{"formula": "Cr8InLi3S16", "sg": "R3m, rhombohedral", "xc": "ML-DFT-HSE06", "predicted E_gap [eV]": 0.05}
{"formula": "Sr2ScPd6", "sg": "P6/mmm", "xc": "ML-DFT-r2SCAN", "shear modulus [GPa]": 29.5}
{"formula": "Pt31PdS32", "sg": "Immm, orthorhombic", "xc": "ML-DFT-r2SCAN", "shear modulus [GPa]": 34.9}
{"formula": "Ir", "sg": "P63/mmc", "case": "dilute Ru solute", "xc": "ML-DFT-r2SCAN", "solution energy referenced to the solute's elemental chemical potential [eV]": -0.21}